| Compound | Functional | Remark | Predicted optical band gap (Tauc) [eV] |
|---|---|---|---|
| non-crystalline Ta0.7Na0.15Ge0.15O2.125 | ML-r²SCAN with HSE06's shift | a learned potential made the glass; this method failed a lab check | 4.8 |